Estimates, from a fitted model

Columns: ML-estimated bulk modulus [GPa]; ML-estimated thermal conductivity [W m⁻¹ K⁻¹]; ML-estimated Debye temperature [K]; ML-estimated atomic volume [Å³ per atom]
Ba₀.₉₂Ni₄Sb₉.₂₄Sn₂.₇₆: 78, 13, 250, 23.5
In₀.₇Ga₀.₃AsO₄: 88, 4.8, 390, 12.57
BiCo2O5: 121, 3.3, 360, 11.63
CoHf2S13Ti4: 49.3, 1.9, 310, 19.41
NaORb: 35.5, 1.7, 260, 18.82
CdSeO₄: 63, 3.8, 310, 13.36
Fe₂.₉Sm₀.₁O₄: 180, 5.3, 520, 10.39
Be₄Ge₂O₇(OH)₂: 78, 7.3, 630, 9.44
Hf₀.₇₇Fe₀.₂₇₂Al₀.₂₃₉₅Ga₀.₇₁₈₅: 138, 7.2, 320, 16.88
HfIn₃: 80, 50, 260, 22.1
BeNb₂O₆: 176, 3.7, 580, 10.69
EuCsCo4As4: 46.5, 9, 230, 19.66
cubic Sr₀.₂Ba₀.₈O (Fm-3m): 78, 1.4, 300, 20.3
Ta₂InZn: 153, 25, 290, 17.63
NaCeAg₂AuGe: 64, 9, 190, 21.4
ScP₁₂: 37.6, 5.0, 390, 19.76
Li₀.₀₇Co₀.₉₃O: 173, 7.3, 510, 9.59
SrCuGe: 57, 21, 260, 23.5
Ca₀.₂Mn₀.₈BiO₃: 105, 1.6, 360, 12.54
Ti₂MnPbO₆: 122, 1.8, 410, 12.00
SrCrI₂O₉: 41.1, 1.1, 260, 15.12
Mg₃ZrGa₂S₈: 61, 1.4, 350, 20.6
NaScNbCO₆: 87, 2.4, 470, 12.04
Se₂NiGe₄: 68, 12, 270, 19.32